Estimated by a model fitted to DFT

Within estimated r2SCAN+rVV10, Cu3Au(111) on Ti-ended Ti2SnC(0001) (211 MAX structure) (remark: this method has passed no lab check, and failed one on pairs that react) is found to have a work of separation (WoS) of 4.14 J m-2. Within estimated r2SCAN+rVV10, P42/mnm IrO2(101) on Pmmn Cu3Sn(001) is found to have a work of interfacial separation of 2.04 J m-2.